Estimates, from a fitted model

For each compound: ML-estimated elastic stiffness constant C13 [GPa]; ML-estimated volume per atom [Å³]; ML-estimated Young modulus [GPa]; ML-estimated melting point [K]
Zn2GaSiAgO6 | 89 12.5 99 1459
Y0.98Ca0.02 intermetallic | 20.5 33 61 1716
TiNi2 intermetallic | 116 12.4 225 1535
OTe | 21.1 18.9 58 919
BaBrCl | 21.9 31 36.4 1115
Gd3AlPt3 intermetallic | 86 21 95 1741
Cs8Nb6S19 (cesium niobium sulfide) | 13.0 31 22.6 1084
F2 | 2.73 15.2 8.9 78.0
Mn3.23Bi0.77 | 36.1 16.6 95 1245
rhombohedral NaN0.92Li0.08O3 (#167) | 18.0 12.4 33.4 586
Al0.69Sc0.31N (aluminum scandium nitride) | 126 11.2 245 2282
NaBiSe6Te5 | 16.3 30 32.8 701
IrRu2Si2 (iridium ruthenium silicide) | 180 13.3 283 1946
La1.89Sr0.11MgO4 (lanthanum strontium magnesium oxide) | 75 13.8 182 2117
ErAl7Ge3 (erbium aluminum germanide) | 41.0 18.3 109 1106
Ce1.9Sr0.1CoO4 (cerium strontium cobalt oxide) | 91 13.5 161 2083
Zr2Ba3BrF13 | 35.2 16.3 57 1133
MnAs2 | 34.2 17.6 129 1105
TiB1.22Au0.75 | 123 11.9 296 2105
Y0.7Dy0.3 intermetallic | 22.5 33 60 1605
Pr5SnC2 (praseodymium tin carbide) | 35.4 25 93 1683
FSi2 | 19.5 17.3 77 934
Sc0.57Al0.43N (scandium aluminum nitride) | 113 10.4 360 2383